Values estimated by a neural network for possibly hypothetical materials.

With ML-r²SCAN+rVV10, we obtain for lithium selenide (Li2Se) (Pc) a m_h* of 1.1 m0.

Calculations on C9H9BrO3 (P31c) with ML-r²SCAN+rVV10 yield a m_h* of 8 m0.

With ML-r2SCAN meta-GGA, we obtain for Sr3SeO6 (P21/c) a m_h* of 6 m0.

With ML-HSE06 with spin-orbit coupling where it matters, averaged at 300 K, over all directions, we obtain for thallium gallium sulfide (TlGaS2) (C2/c) (carriers: holes) a HSE06 mean hole effective mass m_h* of 0.6 m0.